To the reader: each result here is what a machine-learned model estimates the named functional would give, not a calculation or measurement. Some random noise has been added.

Note that the ML-predicted HSE06 neutral binding energy (referenced to the two isolated neutral defects, positive if pairing is favoured) for a complex of one Hf atom in an interstitial position and an interstitial Pd atom at nearest-neighbour separation in AlN (P63mc) is 2.2 eV.
With ML-predicted HSE06, the interstitial-to-cluster binding energy for the B interstitial held at the vacancy-centred Sn3V cluster in Ge (Fd-3m) (remark: all defects neutral) is 4.5 eV.
According to ML-predicted HSE06, the stepwise interstitial binding energy for the defect in Si made by adding N at an interstitial site to a vacant site bordered by four Al in substitutional positions (remark: all defects neutral) equals about 5.64 eV.
ML-predicted r2SCAN puts the interface segregation energy for the In_Si substitutional defect at the SiGe(110) face beneath a layer of Pd (remark: an idealized interface) at about -1.1 eV.
Method: ML-predicted r2SCAN+rVV10; property: relaxed separation work (lower of the values for leaving the impurity on the film or on the substrate); structure: Co(0001) deposited over 1.1e15 S atoms per square centimetre on zircon-type ScPO4(100) (remark: this method failed a lab check: a work of adhesion's change between two substrates); value: 0.25 J/m2.
Based on ML-predicted HSE06, the neutral complex binding energy for the nearest-neighbour pair of Sb substituting for O and the vanadium-on-Cu substitution in cuprite Cu2O is estimated at 1.2 eV.
The short answer is that the ML-predicted r2SCAN relaxed work of separation (cost per unit area of detaching the film, with the impurity on the more favourable face) for CuAu(101) on TaN(110) (rock salt structure) with 13.5 P atoms per square nanometre trapped beneath the film (remark: not checked against measurements) is 1.0 J/m².
